Rough figures, taken from calculations and perturbed at random

According to approximate HSE06, the nearest-neighbour pair of substitutional S on the O site and the Sn_Si substitutional defect in quartz (SiO2) (space group P3221) has a fixed-charge binding energy for S_O(+1) + Sn_Si(0) → S_O–Sn_Si(+1) of 0.65 eV.
At the approximate HSE06 level, interstitial H and interstitial O on neighbouring sites in α-Al2O3 shows a pair binding energy (H_i(+1) + O_i(0) → H_i–O_i(+1)) of 0.03 eV.
According to approximate HSE06, Al substituting for B next to the B vacancy in h-BN (space group P63/mmc) (remark: Al_B–v_B(0) has rearranged away from the named sites; v_B can rearrange into a lower defect) has an energy gain upon Al_B(0) + v_B(0) → Al_B–v_B(0) of 2.83 eV.
At the approximate HSE06 level, Ga on Si's site next to interstitial O in zinc-blende SiGe (space group F-43m) (an ordered alloy) shows a neutral complex dissociation energy of 0.11 eV.
According to approximate HSE06, the nearest-neighbour pair of S at a site normally held by Ge and F at an interstitial site in diamond-cubic Ge (space group Fd-3m) has an energy lowering upon pairing, S_Ge(0) + F_i(-1) → S_Ge–F_i(-1) of 0.34 eV.
At the approximate HSE06 level, the Zn_Si-Cu_i complex in diamond cubic Si (space group Fd-3m) shows an energy released by the reaction Zn_Si(-2) + Cu_i(+1) → Zn_Si–Cu_i(-1) of 1.25 eV.
According to approximate HSE06, a nearest-neighbor pair of a B_Al substitution and boron replacing an aluminum atom in wurtzite AlN (remark: some electrons of B_Al–B_Al(-2) may be the host's own) has an energy lowering upon pairing, B_Al(0) + B_Al(0) + 2 e⁻ → B_Al–B_Al(-2) of 0.55 eV.
At the approximate HSE06 level, sulfur at an arsenic site paired with tellurium substituting for arsenic in CuAu-type InGaAs2 (an ordered alloy) shows an energy released by the reaction S_As(+1) + Te_As(+1) → S_As–Te_As(+2) of -0.32 eV.
At the approximate HSE06 level, a complex of Al on the Hf sublattice and a vacancy on the O sublattice at nearest-neighbour separation in ferroelectric orthorhombic HfO2 shows a binding energy associated with Al_Hf(-1) + v_O(-2) → Al_Hf–v_O(-3) of -0.12 eV.
At the approximate HSE06 level, Na on Zn's site next to Si on Zn's site in wurtzite ZnO (remark: a level of Na_Zn may be missing) shows a pair binding energy for a Fermi level at the conduction band's bottom of 1.18 eV.
At the approximate HSE06 level, the P_In substitutional defect directly beside Mg on the In sublattice in zinc-blende InP shows a defect-pair binding energy for Mg_In(-1) + P_In(+1) → Mg_In–P_In(0) of 0.34 eV.
According to approximate HSE06, Al substituting for Zr next to Al at a Zr site in monoclinic ZrO2 (space group P21/c) has a binding energy for all-neutral constituents of 1.32 eV.
According to approximate HSE06, a nearest-neighbor pair of Mg replacing a Hf atom and substitutional Al on the Hf sublattice in HfZrO4 (space group Pc) (an ordered alloy) (remark: the host may rearrange around Al_Hf–Mg_Hf(-1)) has an energy released by the reaction Al_Hf(0) + Mg_Hf(-1) → Al_Hf–Mg_Hf(-1) of 1.27 eV.
At the approximate HSE06 level, W on Mo's site next to a vacancy of Mo in 2H-MoS2 (space group P63/mmc) shows a neutral complex dissociation energy of -0.44 eV.
According to approximate HSE06, a nearest-neighbor pair of substitutional magnesium on the gallium sublattice and indium on the gallium site in wurtzite GaN (space group P63mc) (remark: a level of In_Ga–Mg_Ga(0) may be missing) has a binding energy, neutral complex from neutral partners of 0.12 eV.
According to approximate HSE06, N on O's site next to Si on Al's site in rhombohedral LaAlO3 (space group R-3c) (remark: N_O–Si_Al(+5) may not be converged) has a binding energy (positive if they attract) (N_O(+4) + Si_Al(+1) → N_O–Si_Al(+5)) of -0.53 eV.